Estimates for ideal, clean interfaces

At the surrogate r2SCAN+rVV10 level, I41/amd Mo2N(001) on Pm-3m PbTiO3(110) (remark: this method failed a lab check: work of separation) shows a work of separation of 2 J/m².
At the surrogate r2SCAN+rVV10 level, P63mc AlN(10-10) on Fm-3m KI(110) shows a work of separation of 0.6 J/m².
At the surrogate r2SCAN+rVV10 level, La2O2S(0001) grown on SrZn2As2(0001) shows a work of separation of 1.7 J/m².
At the surrogate r2SCAN+rVV10 level, LaAsTe(001) grown on Li2S(110) shows a work of separation of 0.6 J/m².